Surrogate-model predictions

Crystal; Space group; System; Method; Result
monoclinic ZrO2; P21/c, #14; nearest-neighbor Cl_O–Li_i pair; ML-estimated DFT-HSE06; binding energy (Fermi level at the host's own trapped hole's level, energy cost of separating the pair) -0.28 eV
HfO2; Pca21; B on Hf's site next to W on Hf's site; ML-estimated DFT-HSE06; binding energy (neutral defects, energy cost of separating the pair) 2.95 eV
HfZrO4; Pc; Mg on Hf's site next to Ta on Zr's site, an ordered alloy; surrogate DFT-HSE06; binding energy (neutral defects, energy cost of separating the pair) 4.01 eV
α-quartz SiO2; P3221; Sn on Si's site next to interstitial Be; ML-estimated DFT-HSE06; binding energy ((Sn_Si-Be_i)^• formed from Sn_Si^× + Be_i^•, energy cost of separating the pair) 2.49 eV
4H-SiC; -; nearest-neighbor S_C–Ni_i pair; ML-DFT-HSE06; binding energy ((S_C-Ni_i)′ formed from S_C^× + Ni_i′, energy cost of separating the pair) 0.92 eV
diamond-cubic Ge; Fd-3m; C on Ge's site next to Te on Ge's site; ML-DFT-HSE06; binding energy (Fermi energy at the valence band edge, energy cost of separating the pair) -0.21 eV
zinc-blende CdTe; F-43m; In on Cd's site next to Nb on Cd's site; surrogate DFT-HSE06; binding energy ((In_Cd-Nb_Cd)^•• formed from In_Cd^• + Nb_Cd^•, energy cost of separating the pair) -0.18 eV
Si; -; substitutional palladium dopant neighboring the vanadium interstitial; ML-estimated DFT-HSE06; binding energy ((Pd_Si-vanadium_i)′ formed from Pd_Si′ + vanadium_i^×, energy cost of separating the pair) 1.51 eV
InGaZnO4; P2/m; Na on Zn's site next to Sc on In's site, an ordered alloy; ML-predicted DFT-HSE06; binding energy ((Na_Zn-Sc_In)′ formed from Na_Zn′ + Sc_In^×, energy cost of separating the pair) 0.05 eV
C; Fd-3m; O on C's site next to interstitial Fe; ML-estimated DFT-HSE06; binding energy ((O_C-Fe_i)^• formed from O_C^× + Fe_i^•, energy cost of separating the pair) 2.99 eV
InP; -; nearest-neighbor Cd_In–Na_i pair; ML-DFT-HSE06; binding energy (neutral defects, energy cost of separating the pair) 1.78 eV
molybdenite (MoS2); P63/mmc, #194; nearest-neighbor P_Mo–Si_Mo pair; ML-predicted DFT-HSE06; binding energy ((P_Mo-Si_Mo)′ formed from P_Mo′ + Si_Mo^×, energy cost of separating the pair) 0.37 eV